Estimates for ideal, clean interfaces

| Crystal | Functional | Remark | Work of separation [J/m²] |
|---|---|---|---|
| film of cubic ZrRu(100) on orthorhombic BaPd(010) | ML-estimated r2SCAN+rVV10 | - | 2.24 |
| film of hexagonal Ti(0001) on hexagonal NiSb(10-10) | ML-estimated r2SCAN+rVV10 | - | 3.17 |
| W5Si3(101)–RuAl(110) interface | ML-estimated r2SCAN+rVV10 | this method has passed no lab check, and failed one on pairs that react | 4.29 |
| film of cubic RuAl(110) on tetragonal AlGaAs2(112) [zincblende (110)] | ML-estimated r2SCAN+rVV10 | this method failed a lab check: work of separation | 2.18 |
| C2/m Ni3Sn4(100) on C2/m TaTe2(20-1) | ML-estimated r2SCAN+rVV10 | - | 1.4 |
| film of cubic Si(110) on trigonal BaMg2As2(0001) | ML-estimated r2SCAN+rVV10 | - | 1.08 |
| I4/mcm Fe2B(211) on I-42d AgAlSe2(110) | ML-estimated r2SCAN+rVV10 | this method failed a lab check: work of separation | 1.44 |
| Fm-3m NdSb(100) on P63/mmc WS2(0001) | ML-estimated r2SCAN+rVV10 | this method failed a lab check: work of separation | 0.36 |
| film of cubic CoSi(100) on hexagonal Re(10-10) | ML-estimated r2SCAN+rVV10 | - | 4.61 |
| CdF2(110)–Ru(0001) interface | ML-estimated r2SCAN+rVV10 | this method failed a lab check: a work of adhesion's change between two substrates | 1.41 |
| Fm-3m Al(111) on P63/mmc Hf(10-10) | ML-estimated r2SCAN+rVV10 | - | 3.22 |
| film of cubic ZrB12(111) on cementite-type Cr3C(010) | ML-estimated r2SCAN+rVV10 | - | 6.87 |
| film of AlB2-type YbSi2(11-20) on orthorhombic YSi(001) | ML-estimated r2SCAN+rVV10 | - | 1.53 |
| MoN(10−10)–Ti(0001) interface | ML-estimated r2SCAN+rVV10 | this method has passed no lab check, and failed one on pairs that react | 4.96 |
| Ta2Si(112)–Cu(111) interface | ML-estimated r2SCAN+rVV10 | this method has passed no lab check, and failed one on pairs that react | 3.53 |
| film of cubic BaZrO3(110) on PbFCl-type NdOCl(001) | ML-estimated r2SCAN+rVV10 | - | 0.87 |
| film of orthorhombic SrN6(011) on tetragonal ZnCN2(110) | ML-estimated r2SCAN+rVV10 | - | 0.54 |
| film of tetragonal Pt3Ge(101) on L12 VIr3(111) | ML-estimated r2SCAN+rVV10 | - | 4.37 |
| film of hexagonal NbN(10-10) on cubic ZnGa2O4(100) | ML-estimated r2SCAN+rVV10 | this method failed a lab check: work of separation | 1.54 |
| film of β-Mo2N(001) on tetragonal CdSnAs2(100) | ML-estimated r2SCAN+rVV10 | this method failed a lab check: work of separation | 2.12 |
| film of TiSi2(010) [Fddd] on orthorhombic Ag2BaSnSe4(010) | ML-estimated r2SCAN+rVV10 | this method failed a lab check: work of separation | 1.17 |
| α-cristobalite-structured SiO2(101)–CoAl(110) interface | ML-estimated r2SCAN+rVV10 | this method failed a lab check: a work of adhesion's change between two substrates | 0.33 |
| film of orthorhombic CaTi2O4(021) on cubic AuZn(110) | ML-estimated r2SCAN+rVV10 | - | 2.53 |
| Pmmn Cu3Al(001) on Fm-3m Ni(111) | ML-estimated r2SCAN+rVV10 | - | 4.06 |